Ba7Zr(BO3)6 (space group R-3), Zr-on-Ba antisite (Zr_{Ba}), at the allowed chemical potentials that minimize its formation energy; ML-r2SCAN with HSE06 band edges (remark: further charges may be stable); midgap formation energy -0.94 eV
Li8Hf7N12 (space group C2/m); ML-r2SCAN; elastic shear modulus 130 GPa
fcc copper, dilute Ge impurity; ML-r2SCAN; solution energy E_sol (elemental solute reference) 0.05 eV
KSr14AsP3 (space group R-3m); ML-r2SCAN+rVV10; bulk modulus B_0 13.2 GPa
Mn2OF3 (space group Pnma); ML-r2SCAN+U; average electron effective mass 2.9 mₑ
MnInFe5Ni9H6 (space group I-4m2); ML-r2SCAN; estimated band gap E_g 0.00 eV
hexagonal SrIn2P2(10-10)/cubic HfO2(110); ML-r2SCAN+rVV10 with HSE06 band edges; valence band lineup (SrIn2P2 measured from HfO2) 4.15 eV
tetragonal MgF2(100) with a cubic NiAl(110) overlayer; ML-r2SCAN+rVV10 with HSE06 band edges (remark: this method failed a lab check); electron injection barrier 2.68 eV
Ti6AlC4 (space group Cmcm), (001) slab; ML-r2SCAN; surface energy 2.16 J/m²
Zn3Ga3Ni2Pd3Rh (space group P-1); ML-r2SCAN (remark: without LO-TO splitting); highest-frequency Γ mode without LO–TO splitting 243 1/cm
Ba4Ru2I2N2Cl5 (space group R-3m); ML-r2SCAN+rVV10; formation energy per atom -1.84 eV per atom
YZr8Sc3 (space group P6/mmm); ML-r2SCAN; ħω_p 2.61 eV
chalcopyrite ZnSnSb2(110) covered by hexagonal Ta5N6(0001), coincidence cell 3; ML-r2SCAN+rVV10 (remark: this method failed a lab check); work of separation (WoS) 1.89 J/m²
C22H28MnN4O6 (space group P-1); ML-r2SCAN+rVV10; estimated band gap E_g 1.67 eV
BaMnSiO5 (space group C2/c), neutral O vacancy, O-rich; ML-r2SCAN; E_f 1.98 eV
Mn2H6ClLiN7 (space group P21/c), Cl and N on each other's sites, charge: 0; ML-r2SCAN+rVV10; swap energy ΔE_swap for two nearby atoms 2.66 eV